Estimates for ideal, clean interfaces

{"formula": "δ-NbN(100) on Na2PtO2(010)", "xc": "estimated r2SCAN+rVV10", "remark": "this method failed a lab check: work of separation", "work of separation per unit area [J/m²]": 1.5}
{"formula": "Ni(100) on NaErS2(10-14)", "xc": "estimated r2SCAN+rVV10", "remark": "this method failed a lab check: work of separation", "work of separation per unit area [J/m²]": 1.7}
{"formula": "hexagonal ZnS(10-10) [4H polytype] on Ag2ZnSiS4(010)", "xc": "estimated r2SCAN+rVV10", "work of separation per unit area [J/m²]": 0.6}
{"formula": "Co2FeGa(111) on Sr2Ge(100)", "xc": "estimated r2SCAN+rVV10", "remark": "this method failed a lab check: work of separation", "work of separation per unit area [J/m²]": 2.1}
{"formula": "Cmcm ScSi(111) on P-3m1 SrMg2Sb2(0001)", "xc": "estimated r2SCAN+rVV10", "remark": "this method failed a lab check: work of separation", "work of separation per unit area [J/m²]": 1.1}
{"formula": "NiSi(001) on Cu3Al(100)", "xc": "estimated r2SCAN+rVV10", "work of separation per unit area [J/m²]": 2.9}
{"formula": "C2/c Cu6Sn5(100) on P-3m1 Zr5Te6(11-20)", "xc": "estimated r2SCAN+rVV10", "work of separation per unit area [J/m²]": 1.4}
{"formula": "NbGe2(0001) on ZnPdF6(0001)", "xc": "estimated r2SCAN+rVV10", "remark": "this method failed a lab check: work of separation", "work of separation per unit area [J/m²]": 3.3}
{"formula": "Fd-3m Ge(110) on Cmcm BaCu4S3(011)", "xc": "estimated r2SCAN+rVV10", "work of separation per unit area [J/m²]": 1.1}
{"formula": "Ru(0001) on Ti2GaN(0001)", "xc": "estimated r2SCAN+rVV10", "work of separation per unit area [J/m²]": 5.8}
{"formula": "Fm-3m LaSb(100) on I4/mmm NbGa3(101)", "xc": "estimated r2SCAN+rVV10", "work of separation per unit area [J/m²]": 1.7}
{"formula": "RbCl(100) on Cu2SiSe3(010)", "xc": "estimated r2SCAN+rVV10", "work of separation per unit area [J/m²]": 0.2}